# A fitted model's guesses for known or invented materials

Calculations on Mg₂Ni₅P₅Sr [P-3m1, trigonal] with ML-r2SCAN meta-GGA yield a real permittivity ε′ at 633 nm of 0.1.

With ML-r2SCAN meta-GGA, we obtain for CaLa₂Ni₉ [R3m, rhombohedral] a real permittivity ε′ at 633 nm of -3.9.

With ML-r2SCAN meta-GGA, we obtain for Sc5In3 [P31m] a real permittivity ε′ at 633 nm of -2.3.

Calculations on InLa₂Pt [Amm2, orthorhombic] with ML-r2SCAN meta-GGA yield a real permittivity ε′ at 633 nm of -3.8.